Surrogate-model predictions

formula	symmetry	system	method	remark	result
HfZrO4	Pc	Ga on Zr's site next to Sc on Zr's site, an ordered alloy	estimated HSE06	-	pair binding energy for Fermi level at the host's own trapped hole's level (energy released on pairing) 0.72 eV
beta-Ga2O3	-	nearest-neighbor P_{Ga}–S_{O} pair	surrogate HSE06	shallow levels aren't counted	(2+/4+) transition level above the valence band 1.03 eV
sapphire (Al2O3)	-	nearest-neighbor P_{Al}–W_{Al} pair	ML-estimated HSE06	shallow levels aren't counted	(3-/2-) triple acceptor level above the valence band 6.81 eV
rhombohedral LaAlO3	R-3c, rhombohedral	nearest-neighbor Be_{La}–Va_{La} pair	ML-HSE06	shallow levels aren't counted	(+/2+) double donor level below the conduction band 5.2 eV
rutile GeO2	P42/mnm	W on Ge's site next to a vacancy of O	ML-estimated HSE06	-	pair binding energy for (W_{Ge}–Va_{O})^0 formed from W_{Ge}^0 + Va_{O}^0 (energy released on pairing) 1.23 eV
diamond-cubic Si	-	migration of the Sb interstitial, q = -1	ML-r2SCAN	-	migration barrier 0.81 eV
rutile SnO2	P4_2/mnm, tetragonal	nearest-neighbor Ge_{Sn}–Mg_{Sn} pair	ML-estimated HSE06	-	pair binding energy for (Ge_{Sn}–Mg_{Sn})^2- formed from Ge_{Sn}^0 + Mg_{Sn}^2- (energy released on pairing) 0.11 eV
2H-WS2	P63/mmc	Se on S's site next to interstitial Mn	ML-estimated HSE06	-	pair binding energy for (Se_{S}–Mn_{i})^2+ formed from Se_{S}^0 + Mn_{i}^2+ (energy released on pairing) -0.08 eV
zinc-blende ZnSe	-	nearest-neighbor La_{Zn}–Va_{Se} pair	estimated HSE06	-	pair binding energy for Fermi level in the middle of the gap (energy released on pairing) 0.39 eV
rock-salt MgO	-	migration of the Ag interstitial, q = 0	ML-r2SCAN	-	migration barrier 0.33 eV
sinoite (Si2N2O)	-	nearest-neighbor P_{Si}–Na_{i} pair	ML-HSE06	-	pair binding energy for (P_{Si}–Na_{i})^2+ formed from P_{Si}^+ + Na_{i}^+ (energy released on pairing) -0.77 eV
cubic diamond (C)	-	nearest-neighbor As_{C}–Sb_{C} pair	ML-estimated HSE06	-	pair binding energy for neutral pair from neutral constituents (energy released on pairing) -0.34 eV